Estimated by a model fitted to DFT

Substitutional Cu on the Si site paired with substitutional Mg on the Si site in α-quartz SiO2 (#154) was studied in surrogate HSE06, where its pairing energy for Fermi energy at the valence band edge (energy released on pairing) equals 1.26 eV.

Substitutional Ge on the Si site paired with substitutional O on the Si site in 4H-SiC was studied in estimated HSE06, where its pairing energy for (Ge_Si–O_Si)[2+] formed from Ge_Si[0] + O_Si[2+] (energy released on pairing) equals 0.06 eV.

Substitutional Cl on the O site paired with the Ge vacancy in rutile GeO2 was studied in ML-estimated HSE06, where its pairing energy for (Cl_O–V_Ge)[0] formed from Cl_O[+] + V_Ge[−] (energy released on pairing) equals 2.77 eV.

Within ML-predicted HSE06, substitutional Zr on the Ti site paired with H in an interstitial position in rutile TiO2 is found to have a pairing energy for (Zr_Ti–H_i)[+] formed from Zr_Ti[0] + H_i[+] (energy released on pairing) of -0.08 eV.